# Output of a DFT surrogate for known or invented materials (not first-principles results)

LaN2 (space group Cmcm) by ML-DFT (r2SCAN) → estimated band gap 0.00 eV
orthorhombic K2ThO3 (space group Cmcm, orthorhombic) by ML-r²SCAN+rVV10 → estimated band gap 3.47 eV
Cs2ZnF4 (space group C2/m) by ML-DFT (r2SCAN) → estimated band gap 5.64 eV
monoclinic NiTi2O5 (space group C2/c, monoclinic) by ML-r²SCAN+U → estimated band gap 2.68 eV
trigonal EuAs2O6 (space group P-31m, trigonal) by ML-DFT (r2SCAN) → estimated band gap 0.00 eV
trigonal Y2Pd2Pt (space group P-31m, trigonal) by ML-DFT (r2SCAN) → estimated band gap 0.00 eV
hexagonal Zr5TiGa3 (space group P63/mcm, hexagonal) by ML-DFT (r2SCAN) → estimated band gap 0.00 eV
LiNi6Si6 (space group P6/mmm) by ML-DFT (r2SCAN) → estimated band gap 0.00 eV
Sc4In3Ag4GeRh4 (space group Amm2) by ML-DFT (r2SCAN) → estimated band gap 0.00 eV
hexagonal Ca6Zn3Cu3Ni4 (space group P-62m, hexagonal) by ML-DFT (r2SCAN) → estimated band gap 0.00 eV
trigonal Ag2ScIn3Te6 (space group P-3m1, trigonal) by ML-r²SCAN+rVV10 → estimated band gap 0.00 eV
MgAl2TiO6 (space group Pnma) by ML-DFT (r2SCAN) → estimated band gap 3.80 eV